Surrogate-model predictions

When a Cd (0001)/YF3 (111) stack is calculated with ML-predicted r2SCAN+rVV10 (remark: this method failed a lab check: a work of adhesion's change between two substrates), the work of separation is 0.4 J/m².
When P4/mmm Sr2Nb5O9 (001)/I4/mmm Pa (110) is calculated with ML-predicted r2SCAN+rVV10, the work of separation is 2.6 J/m².
When P-3m1 Ta2C(10-10) on Fm-3m LaTe(100) is calculated with ML-predicted r2SCAN+rVV10, the work of separation is 2.1 J/m².
When Pm-3m RuAl(100) on Pnma Sr2Sn(001) is calculated with ML-predicted r2SCAN+rVV10 (remark: this method failed a lab check: work of separation), the work of separation is 2.5 J/m².
We ran ML-predicted r2SCAN+rVV10 on R-3m SrCN2(11-20) on I-42d MgGeP2(101) and found that its work of separation is 1.2 J/m².
When Fm-3m TbN (100)/Ia-3 Sc2O3 (100) is calculated with ML-predicted r2SCAN+rVV10, the work of separation is 1.5 J/m².
We ran ML-predicted r2SCAN+rVV10 on F-43m TiNiSn (110)/R-3m CuCrO2 (1-102) and found that its work of separation is 1.8 J/m².
We ran ML-predicted r2SCAN+rVV10 on a NiAl (110)/MoB2 (01−12) stack (remark: this method has passed no lab check, and failed one on pairs that react) and found that its work of separation is 3 J/m².